The ML-estimated melting point of Gd2.97Nd0.03B5O12 is roughly 1400 kelvin. Answer: the room-temperature ML-estimated band gap of GaS0.08CuSe1.92 is 1.62 eV. Example 2.3. Tb₂Y₅F₂₁ has an ML-estimated formation enthalpy of -4.5 eV/atom. Does anyone have the ML-estimated band gap energy of lead-tin yellow type I handy?
It's 2.52 eV.